# Estimates from a network trained on simulations (not simulated directly)

[ML-DFT (r2SCAN)] VSbO5 in C2/c: conduction-band Fröhlich electron–phonon coupling constant = 2.5
[ML-r²SCAN+rVV10 shifted to the HSE06 gap] FrRb4H5 in No. 71: constringence = 15
[ML-DFT (r2SCAN)] BaYCu2SbPt in No. 129: smallest principal Drude plasma energy ħω_p = 1.3 eV
[ML-DFT (r2SCAN)] CaMg2CrN4 in No. 31: phonon contribution to the Helmholtz free energy (T = 50 K) = 77 meV atom⁻¹
[ML-r²SCAN+U] LiSrFeF6 in P212121, at 300 K: Wigner coherence term as a percentage of total κL = 45
[ML-DFT (r2SCAN)] Ag2Zn(CO3)2 in No. 12: predicted direct-gap volume deformation potential aV = -2.2 eV
[ML-DFT (r2SCAN)] Ca5La3Sm3SiRh in No. 14: longitudinal elastic wave velocity (vl) = 3.3 km s⁻¹
[ML-r²SCAN+rVV10 with HSE06 band edges] Fm-3m Ag(100) on P4/nmm LaOCl(001) (remark: this method failed a lab check): hole barrier height = 4.2 eV